# Neural-network predictions for materials that may not exist (not first-principles results)

Mg3BiO (Pm-3m) was studied in ML-r2SCAN+rVV10, where its transverse sound velocity equals 2.10 km/s. Within ML-r2SCAN+rVV10, Ni2GaTe3 (P-3m1) is found to have a transverse sound velocity of 1.90 km/s. Within ML-r2SCAN, Pt5SnSb (P4/mmm) is found to have a transverse sound velocity of 1.51 km/s. CaAl4Sb4S (R3m) was studied in ML-r2SCAN, where its transverse sound velocity equals 2.68 km/s. Within ML-r2SCAN+U, TlSn3O8 (C2/m) is found to have a transverse sound velocity of 2.81 km/s. MgMnF4 (Cmmm) was studied in ML-r2SCAN+U, where its transverse sound velocity equals 3.28 km/s. Within ML-r2SCAN+rVV10, Ce2Cd2Sb (Cmmm) is found to have a transverse sound velocity of 2.03 km/s. ZnSn(SO4)2 (R-3) was studied in ML-r2SCAN, where its transverse sound velocity equals 2.79 km/s. GdLu3Mg4Ge2O14 (P-42_1m) was studied in ML-r2SCAN, where its transverse sound velocity equals 3.37 km/s. Ca4OF6 (P2_12_12_1) was studied in ML-r2SCAN, where its transverse sound velocity equals 3.35 km/s. CaCu9Ni2Sn2 (P-3) was studied in ML-r2SCAN, where its transverse sound velocity equals 2.08 km/s. Mg2ZrIn2Sn4 (P2/m) was studied in ML-r2SCAN, where its transverse sound velocity equals 1.86 km/s. Within ML-r2SCAN, AlSiO2N (Ia-3d) is found to have a transverse sound velocity of 6.33 km/s. Ag5AuAl8 (F-43m) was studied in ML-r2SCAN, where its transverse sound velocity equals 2.34 km/s. Within ML-r2SCAN, Hf2Mn2Zn5Ga2 (P1) is found to have a transverse sound velocity of 2.51 km/s. Within ML-r2SCAN, K2LuP5O15 (Cc) is found to have a transverse sound velocity of 2.82 km/s.